## YbInPb [P-62m, hexagonal]
ML-r2SCAN results
ε2^inter(2 eV): 28.3

## Cu2Co2Al [Cmmm, orthorhombic]
ML-r2SCAN results
ε2^inter(2 eV): 17.4

## InGa2Sn2 [P4/mbm, tetragonal]
ML-r2SCAN results
ε2^inter(2 eV): 21.9

## Zr6NbIr5 [Cmmm]
ML-r2SCAN results
ε2^inter(2 eV): 25.8

## NbGe4Mo5 [P4/mmm, tetragonal]
ML-r2SCAN results
ε2^inter(2 eV): 23.8

## Dy2ScP3 [I4/mmm, tetragonal]
ML-r2SCAN results
ε2^inter(2 eV): 11.4

## MoPd4O5 [Imma, orthorhombic]
ML-r2SCAN results
ε2^inter(2 eV): 10.8

## Ca3Cu2Zn [P4/mmm, tetragonal]
ML-r2SCAN results
ε2^inter(2 eV): 5.32

## Ni7C [Fm-3m, cubic]
ML-r2SCAN results
ε2^inter(2 eV): 19.8

## Ti3Si9Tc23Ni2Pt [P-3m1, trigonal]
ML-r2SCAN results
ε2^inter(2 eV): 31.5

## SPd7Si2 [I4/mmm]
ML-r2SCAN results
ε2^inter(2 eV): 18.4

## Ni3Zn2As [R-3m, rhombohedral]
ML-r2SCAN results
ε2^inter(2 eV): 16.4

## HfMn2Si2 [I4/mmm]
ML-r2SCAN results
ε2^inter(2 eV): 19.7

## BaPt2Al2 [P21/c, monoclinic]
ML-r2SCAN results
ε2^inter(2 eV): 13.7

## Pr2Cr3C5I4 [P-6m2, hexagonal]
ML-r2SCAN+rVV10 results
ε2^inter(2 eV): 5.77

## Ag2Au3Cu [Cmmm, orthorhombic]
ML-r2SCAN results
ε2^inter(2 eV): 2.03

## YTiAl2 [Pnma, orthorhombic]
ML-r2SCAN results
ε2^inter(2 eV): 18.8

## TiMn6Ge6 [P6/mmm, hexagonal]
ML-r2SCAN results
ε2^inter(2 eV): 24.0

## Nb5Sr3 [Cmmm, orthorhombic]
ML-r2SCAN results
ε2^inter(2 eV): 16.5

## Y2Ni3PtAl4 [P-4m2, tetragonal]
ML-r2SCAN results
ε2^inter(2 eV): 12.8

## Co2Ta3Rh [C2/m, monoclinic]
ML-r2SCAN results
ε2^inter(2 eV): 27.0

## Nb2VCu9 [P4/mmm, tetragonal]
ML-r2SCAN results
ε2^inter(2 eV): 21.1

## Ti2CoPt [Fm-3m, cubic]
ML-r2SCAN results
ε2^inter(2 eV): 15.7

## Ti3Ru2Cu [Cmmm, orthorhombic]
ML-r2SCAN results
ε2^inter(2 eV): 25.5

## Sr2CaPd4P3 [P-4m2, tetragonal]
ML-r2SCAN results
ε2^inter(2 eV): 10.3

## Co2MnSn [Fm-3m, cubic]
ML-r2SCAN results
ε2^inter(2 eV): 13.2

## V4As3 [Cmcm, orthorhombic]
ML-r2SCAN results
ε2^inter(2 eV): 19.1

## MgIn4Rh5 [P4/mmm]
ML-r2SCAN results
ε2^inter(2 eV): 16.3

## Ba8ThAl8Ir7 [P4/nmm, tetragonal]
ML-r2SCAN+rVV10 results
ε2^inter(2 eV): 13.9

## Sr3LaZn6Ga2Sn8 [Fmmm, orthorhombic]
ML-r2SCAN results
ε2^inter(2 eV): 26.0

## SrMgZn4 [P6/mmm, hexagonal]
ML-r2SCAN results
ε2^inter(2 eV): 15.6

## Y2Pd3AgSi4 [P-4m2, tetragonal]
ML-r2SCAN results
ε2^inter(2 eV): 11.6